At the ML-r2SCAN+rVV10 level, amorphous Si72H28 at 2.062 g/cm³ (remark: a learned potential made the glass) shows an elastic modulus of 78 GPa.

According to ML-r2SCAN+rVV10, amorphous Mo49Y41Ni10 oxide (remark: a learned potential made the glass) has an elastic modulus of 72 GPa.

At the ML-r2SCAN+rVV10 level, amorphous Sn40Zn30Mg30 oxide (remark: a learned potential made the glass) shows an elastic modulus of 121 GPa.

According to ML-r2SCAN+rVV10, amorphous Zr46La22Hf17Si15 oxide (remark: a learned potential made the glass) has an elastic modulus of 112 GPa.